Surrogate-model predictions

Compound	Space group	Case	Method	Remark	Result
monoclinic HfO2	P21/c	vacant hafnium site next to an extra, interstitial oxygen atom	ML-predicted HSE06	shallow levels aren't counted	-2/-4 level relative to the VBM 2.47 eV
Si-I	-	N at a site normally held by Si directly beside the Na interstitial	ML-HSE06	shallow levels aren't counted	+1/0 level relative to the VBM 0.07 eV
monoclinic Ga2O3	-	Be_Ga substitution paired with substitutional Te on the O sublattice	ML-predicted HSE06	shallow levels aren't counted	ε(+1/-1) − E_V 2.21 eV
α-Al2O3	-	1NN complex of an extra Cl atom between lattice sites with substitutional Ge on the Al site	ML-HSE06	shallow levels aren't counted	ε(0/-2) above the valence band maximum 5.8 eV
bulk 2H-WSe2	-	Cr_i interstitial paired with an O_i interstitial	estimated HSE06	shallow levels aren't counted	0/-1 level relative to the VBM 1.38 eV
monoclinic ZrO2	-	complex of yttrium at a zirconium site and a chromium atom at an interstitial site	surrogate HSE06	shallow levels aren't counted	energy of the +3/+2 transition above the valence band top 0.2 eV
C	Fd-3m	substitutional Lu on the C site immediately neighbouring one Mn atom in an interstitial position	estimated HSE06	shallow levels aren't counted	+3/+2 level relative to the VBM 0.07 eV
MgO	Fm-3m	substitutional Mg on the O site immediately neighbouring one Al atom in place of a host Mg atom	estimated HSE06	shallow levels aren't counted	E(+1/0) − E_VBM 4.16 eV
zinc-blende GaAs	-	vacant Ga site beside Ca substituting for Ga	estimated HSE06	shallow levels aren't counted	transition level for -1/-2 relative to the VBM 0.56 eV
wurtzite GaN	P63mc	complex of Be on the Ga sublattice and the N_i defect at nearest-neighbour separation	ML-predicted HSE06	shallow levels aren't counted	position of the +1/0 level above the VBM 1.03 eV
bixbyite Sc2O3	-	complex of substitutional fluorine on the oxygen sublattice and nitrogen in place of one oxygen atom	surrogate HSE06	shallow levels aren't counted	E(+2/+1) − E_VBM 1.69 eV
zinc-blende InP	-	interstitial iron beside beryllium on the indium site	ML-HSE06	shallow levels aren't counted	location of ε(+1/0) above the valence band edge 0.66 eV